Estimates for ideal, clean interfaces

Cmcm HfTe5(010) on Pm-3m CoAl(110) by surrogate r2SCAN+rVV10 → W$_{sep}$ 1.1 J/m2
hexagonal YB$_2$(10$\bar{1}$0)/trigonal SiTe$_2$(10$\bar{1}$0) by surrogate r2SCAN+rVV10 → W$_{sep}$ 2.8 J/m2
tetragonal Zr$_2$Si(001)/hexagonal InGaO$_3$(10$\bar{1}$2) by surrogate r2SCAN+rVV10 (remark: this method failed a lab check: work of separation) → W$_{sep}$ 4.6 J/m2
Cmc21 MoP2(010) on Pm-3m PrHg(110) by surrogate r2SCAN+rVV10 → W$_{sep}$ 2.2 J/m2